Q: What does ML-r2SCAN+rVV10 give for LiTa₃O₈ (110) on CaMg₂N₂ (101̄1) (remark: this method failed a lab check)?
A: The work per unit area to separate the interface into two free surfaces is 1.28 J/m2.

Q: What does ML-r²SCAN give for Bi₄Ge₂N (I4̄2d, tetragonal)?
A: The ωp is 3.08 eV.

Q: What does ML-r²SCAN give for amorphous Te78Nb18P4 oxide (remark: a learned potential made the glass)?
A: The static dielectric constant ε0 is 25.0.

Task: estimate the ML-PBEsol+U result for GeSiON₂ (Cm, monoclinic).
Answer: static relative permittivity 6.9

Task: estimate the ML-DD-RSH-CAM result for a N-on-O substitution in cerium dioxide (CeO₂) (Fm3̄m, cubic) (remark: further charges may be stable).
Answer: trap level Et − Ev (0/-1) 2.44 eV

Task: estimate the ML-r2SCAN+rVV10 result for amorphous Zn₁₉.₃Ga₁₃Zr₉.₆O₅₈.₁ (remark: a learned potential made the glass).
Answer: formation energy E_f -2.28 eV/atom

Q: What does ML-GGA-PBEsol give for Y8As4S3 (C2/m)?
A: The bulk modulus K is 82 GPa.

Task: estimate the ML-r2SCAN with hybrid band edges result for amorphous Si₀.₉B₀.₁O₁.₉₅ on 1L-WS₂ (remark: a learned potential made the glass; this method failed a lab check).
Answer: conduction band discontinuity (insulator relative to the semiconductor) 2.98 eV

Q: What does ML-r²SCAN give for the (110) surface of Cd4OSe3 (Pmn21)?
A: The VBM depth below vacuum is 6.09 eV.

Q: What does ML-r2SCAN+rVV10 with HSE06 band edges give for a Mg-on-Ga substitution in Ga₃CuAs₂Te₂ (P4̄m2, tetragonal) (in the growth that favours it most) (remark: further charges may be stable)?
A: The defect formation enthalpy with the Fermi energy at midgap is 0.36 eV.

Q: What does ML-r2SCAN+rVV10 give for ScCoAs2S6 (P21)?
A: The shear modulus is 20.9 GPa.

Q: What does ML-r²SCAN give for a neutral S-site vacancy in Ti₃MnS₆ (P6₃22, hexagonal) (S-rich)?
A: The formation energy is 3.31 eV.